Machine-learning estimates, not calculations

When Fm-3m Ni(100) on I4/mmm Ba4As2O(101) is calculated with estimated r2SCAN+rVV10 (remark: this method failed a lab check: work of separation), the work of separation W_sep is 1.7 J m⁻². When Cu(111) grown on Nb₅Te₄(110) is calculated with estimated r2SCAN+rVV10, the work of separation W_sep is 1.5 J m⁻². We ran estimated r2SCAN+rVV10 on VRh₃(110) grown on Ir₂Si(010) and found that its work of separation W_sep is 4.9 J m⁻². We ran estimated r2SCAN+rVV10 on NiB(111) grown on Ni₃N(112̄1) and found that its work of separation W_sep is 3.7 J m⁻². We ran estimated r2SCAN+rVV10 on Pm-3m HoMg(110) on P42/mnm TaO2(100) and found that its work of separation W_sep is 2.4 J m⁻². We ran estimated r2SCAN+rVV10 on Rh₂P(111) grown on CoSn(0001) and found that its work of separation W_sep is 2.9 J m⁻². We ran estimated r2SCAN+rVV10 on Ag(110) grown on hexagonal CdS(101̄0) (remark: this method failed a lab check: work of separation) and found that its work of separation W_sep is 1 J m⁻². We ran estimated r2SCAN+rVV10 on I4/mmm In(110) on P42/mnm GeO2(100) (remark: this method failed a lab check: work of separation) and found that its work of separation W_sep is 0.5 J m⁻². When Cd(0001) on Li3PO4(010) (lithiophosphate structure) is calculated with estimated r2SCAN+rVV10 (remark: this method failed a lab check: a work of adhesion's change between two substrates), the work of separation W_sep is 0.4 J m⁻². We ran estimated r2SCAN+rVV10 on HoHg(100) grown on AcH₂(111) and found that its work of separation W_sep is 1.8 J m⁻². When Zr₅Si₃(101̄0) grown on BaAu₂P₄(001) is calculated with estimated r2SCAN+rVV10 (remark: this method failed a lab check: work of separation), the work of separation W_sep is 3.1 J m⁻². We ran estimated r2SCAN+rVV10 on Cu₃TaS₄(110) grown on Na₂Se(110) and found that its work of separation W_sep is 0.7 J m⁻².